Estimated by a model fitted to DFT

{"compound": "I4/mmm Gd2BiO2(001) on Fd-3m LaRh2(110)", "method": "ML-predicted r²SCAN+rVV10", "ideal work of separation [J/m2]": 2.77}
{"compound": "cubic ScPd₃(110) on a perovskite GdScO₃(001) substrate", "method": "ML-predicted r²SCAN+rVV10", "remark": "this method failed a lab check: work of separation", "ideal work of separation [J/m2]": 2.34}
{"compound": "SnSe(100) (Pnma) on a monoclinic ZnSiO₃(100) substrate", "method": "ML-predicted r²SCAN+rVV10", "ideal work of separation [J/m2]": 0.82}
{"compound": "rhombohedral AgInO₂(011̄2) on a monoclinic ZrO₂(111̄) substrate", "method": "ML-predicted r²SCAN+rVV10", "ideal work of separation [J/m2]": 1.52}